Estimates, from a fitted model

At ambient conditions the ML-estimated phonon thermal conductivity of KAg5Se3 is 0.348 W/mK.